Calculated results with some random noise added

α-Al2O3 [R-3c], C on the O sublattice in the first coordination shell of Ti substituting for Al
functional: approximate HSE06
binding energy for C_O(-1) + Ti_Al(0) → C_O–Ti_Al(-1): 2.23 eV

HfZrO4 [Pc], Al substituting for Zr directly beside the Sr-on-Hf substitution, an ordered alloy
functional: approximate HSE06
remark: the host may rearrange around Al_Zr–Sr_Hf(0)
binding energy (positive if they attract) (Al_Zr(0) + Sr_Hf(0) → Al_Zr–Sr_Hf(0)): 1.78 eV

4H-SiC, one Al atom in place of a host Si atom in the first coordination shell of a single C vacancy
functional: approximate HSE06
binding energy (positive if they attract) (Al_Si(-1) + v_C(-1) → Al_Si–v_C(-2)): 0.58 eV

InGaZnO4 [P2/m], Mg-on-Zn substitution as a nearest neighbour of a single N atom replacing O, an ordered alloy
functional: approximate HSE06
equilibrium binding energy at the conduction band's bottom: -0.02 eV

hexagonal La2O3, one Hf atom in place of a host La atom next to one H atom in an interstitial position
functional: approximate HSE06
remark: a level of Hf_La(0) may be missing
binding energy (positive if they attract) (between neutral defects): 3.58 eV

β-Ga2O3, vacancy left by a missing O atom immediately neighbouring a vacant O site
functional: approximate HSE06
binding energy of the +2 complex: 0.42 eV

bixbyite In2O3 [Ia-3], Si_In substitution paired with an oxygen interstitial
functional: approximate HSE06
binding energy (positive if they attract) (Fermi level at the conduction band's bottom): 1.34 eV

hafnon, HfSiO4, complex of a La_Hf substitution and a H interstitial
functional: approximate HSE06
stabilization energy of the pair in La_Hf(0) + H_i(+1) → La_Hf–H_i(+1): 0.39 eV

wurtzite ZnO, N on O's site next to S on O's site
functional: approximate HSE06
remark: N_O–S_O can rearrange into a lower defect
binding energy (positive if they attract) (N_O(+2) + S_O(0) → N_O–S_O(+2)): 1.15 eV

α-quartz SiO2, C_Si-V_O complex
functional: approximate HSE06
remark: C_Si–v_O(0) may not be converged; C_Si–v_O(0) has rearranged away from the named sites
energy released by the reaction C_Si(0) + v_O(0) → C_Si–v_O(0): 0.44 eV

tetragonal SrTiO3, substitutional scandium on the titanium sublattice paired with a vacancy on the strontium site
functional: approximate HSE06
remark: sensitive to the host's soft mode; the perfect host can distort, which the reference lacks; the host may rearrange around Sc_Ti–v_Sr(0); the host may rearrange around v_Sr(0)
binding energy (positive if they attract) (Fermi level at the host's own trapped hole's level): 0.46 eV

2H-AlN, Ti substituting for Al beside Li replacing an Al atom
functional: approximate HSE06
pair binding energy for a Fermi level at the conduction band's bottom: -0.54 eV

zinc-blende GaAs [F-43m], Te on the As sublattice in the first coordination shell of S at a site normally held by As
functional: approximate HSE06
remark: the host may rearrange around S_As–Te_As(0)
defect-pair binding energy for S_As(+1) + Te_As(+1) + 2 e⁻ → S_As–Te_As(0): -0.37 eV

rutile SnO2, Sb on Sn's site next to a vacancy of O
functional: approximate HSE06
binding energy (positive if they attract) (Sb_Sn(+1) + v_O(0) → Sb_Sn–v_O(+1)): 0.47 eV

rutile GeO2 [P42/mnm], Sb_Ge-V_O pair
functional: approximate HSE06
binding energy with pair and constituents neutral: 1.02 eV

silicon, nearest-neighbor pair of a H_i interstitial and substitutional carbon on the silicon sublattice
functional: approximate HSE06
energy gain upon C_Si(0) + H_i(+1) → C_Si–H_i(+1): 0.28 eV